{"compound": "Os3Ti on amorphous HfO2 with 7 O/nm² between them", "method": "ML-DFT-r2SCAN", "remark": "a learned potential made the glass; this method failed a lab check", "effective work function (EWF) [eV]": 4.7}
{"compound": "Ni₃Nb/amorphous Al₂O₃ gate stack", "method": "ML-DFT-r2SCAN", "remark": "a learned potential made the glass; this method failed a lab check", "effective work function (EWF) [eV]": 4.3}
{"compound": "Au₃Al/amorphous Al₂O₃ gate stack, interfacial oxygen 2 nm⁻²", "method": "ML-DFT-r2SCAN", "remark": "a learned potential made the glass; this method failed a lab check", "effective work function (EWF) [eV]": 4.9}
{"compound": "Hf₃Y/amorphous Al₂O₃ gate stack", "method": "ML-DFT-r2SCAN", "remark": "a learned potential made the glass; this method failed a lab check", "effective work function (EWF) [eV]": 3.5}
{"compound": "crystalline WIr on amorphous ZrO2", "method": "ML-DFT-r2SCAN", "remark": "a learned potential made the glass; this method failed a lab check", "effective work function (EWF) [eV]": 4.4}
{"compound": "Pd₃Hf/amorphous HfO₂ gate stack, interfacial oxygen 7 nm⁻²", "method": "ML-DFT-r2SCAN", "remark": "a learned potential made the glass; this method failed a lab check", "effective work function (EWF) [eV]": 5.0}
{"compound": "crystalline HfTi/amorphous HfO₂ gate stack", "method": "ML-DFT-r2SCAN", "remark": "a learned potential made the glass; this method failed a lab check", "effective work function (EWF) [eV]": 3.6}
{"compound": "crystalline PtNbC₂/amorphous HfO₂ gate stack", "method": "ML-DFT-r2SCAN", "remark": "a learned potential made the glass; this method failed a lab check", "effective work function (EWF) [eV]": 4.5}